Estimates, from a fitted model

For each compound: ML-estimated energy gap [eV]; ML-estimated volume per atom [Å³]; ML-estimated enthalpy of formation [eV/atom]
Ba1.4V0.6O5 is 2.50 15.47 -2.17
In1.6Cu0.2Se2.8 is 1.22 27.4 -0.60
Al0.95Ga0.05As0.71Sb0.29 is 1.74 24.3 -0.48
BaTiN2 is 1.64 16.19 -1.48
NaBaAsS4 is 2.89 26.1 -1.16
Cs2V2CoO7 is 2.04 18.07 -2.27
RbMgAlS3 is 4.39 25.3 -1.63
K2Ge2O3 is 2.68 19.16 -1.66